{"compound": "RbLiMo3Se10", "space_group": "Pnma", "system": "Li migration by the vacancy mechanism, charge: 1, path: the easiest", "method": "ML-HSE06 on a learned potential's paths", "migration energy ΔEm [eV]": 0.8}